* BaZr$_{0.5}$Ti$_{0.5}$O$_{3}$/LaLuO$_{3}$ heterojunction grown on LaLuO$_{3}$(001): an ML model of a dielectric-dependent hybrid + SOC (remark: this method failed a lab check) hole barrier from the first layer into the second -0.2 eV
* β-AlGaO$_{3}$/β-(In$_{0.25}$Ga$_{0.75}$)$_{2}$O$_{3}$ heterojunction grown on β-Al$_{0.5}$Ga$_{1.5}$O$_{3}$($\bar{2}$01): an ML model of a dielectric-dependent hybrid + SOC (remark: this method failed a lab check) hole barrier from the first layer into the second -0.5 eV
* β-(Al$_{0.625}$Ga$_{0.375}$)$_{2}$O$_{3}$/β-(Al$_{0.25}$Ga$_{0.75}$)$_{2}$O$_{3}$ heterojunction grown on β-AlGaO$_{3}$($\bar{2}$01): an ML model of a dielectric-dependent hybrid + SOC (remark: this method failed a lab check) hole barrier from the first layer into the second -0.3 eV
* β-(Al$_{0.625}$Ga$_{0.375}$)$_{2}$O$_{3}$/β-Al$_{0.25}$In$_{0.25}$Ga$_{1.5}$O$_{3}$ heterojunction grown on β-Al$_{0.5}$Ga$_{1.5}$O$_{3}$($\bar{2}$01): an ML model of a dielectric-dependent hybrid + SOC (remark: this method failed a lab check) hole barrier from the first layer into the second -0.4 eV
* LaAlO$_{3}$/LaAl$_{0.5}$In$_{0.5}$O$_{3}$ heterojunction grown on LaAlO$_{3}$(001): an ML model of a dielectric-dependent hybrid + SOC (remark: this method failed a lab check) hole barrier from the first layer into the second 0.0 eV
* SrZrO3/KNbO3 on KNbO3(001): an ML model of a dielectric-dependent hybrid + SOC (remark: this method failed a lab check) hole barrier from the first layer into the second -0.4 eV
* CaSnO$_{3}$/NaSbO$_{3}$ heterojunction grown on Ca$_{0.5}$Pb$_{0.5}$Zr$_{0.5}$Ge$_{0.5}$O$_{3}$(001): an ML model of a dielectric-dependent hybrid + SOC (remark: this method failed a lab check) hole barrier from the first layer into the second 0.0 eV
* SrZr0.5Hf0.5O3/CaHfO3 on LaInO3(001): an ML model of a dielectric-dependent hybrid + SOC (remark: this method failed a lab check) hole barrier from the first layer into the second -0.1 eV